# Properties predicted by machine learning for real and hypothetical materials (not calculations)

Q: What does ML-HSE06 hybrid DFT give for a Nb_Hf center in ordered Hf₀.₇₅Zr₀.₂₅S₂ [R3̄m, No. 166] (remark: further charges may be stable)?
A: The (0/-) charge transition level above the VBM is 1.54 eV.

Q: What does ML-r2SCAN meta-GGA give for amorphous ZrO₂-SnO₂-TiO₂-CaO (molar ratio 55:26:13:6) (remark: a learned potential made the glass)?
A: The static k value is 20.1.

Q: What does ML-r2SCAN meta-GGA give for a HfTiInAl(102) slab [P4mm, No. 99]?
A: The fluorine adsorption energy calculated with the r²SCAN functional is -2.45 eV.

Task: estimate the ML-r2SCAN with HSE06 band edges result for a film of ScB₁₂ on BP(001) (remark: this method failed a lab check).
Answer: n-type SBH 0.95 eV

Task: estimate the ML-r2SCAN meta-GGA result for MgZr₂Fe [Imm2, No. 44].
Answer: bare plasma frequency ωpl 2.70 eV

Q: What does ML-r2SCAN meta-GGA give for Y2Se2S [Cmcm] (at 300 K)?
A: The lattice contribution to thermal conductivity in the isotopically pure limit is 2.37 W/m·K.

Task: estimate the ML-r2SCAN meta-GGA result for S in Ni at 500 K.
Answer: grain boundary segregation free energy -1.26 eV

Q: What does ML-r2SCAN+rVV10 with HSE06 band edges give for CdSe(110) [F4̄3m]/SrMg₂As₂(101̄1) [P3̄m1]?
A: The Ev(CdSe) - Ev(SrMg₂As₂) is -0.75 eV.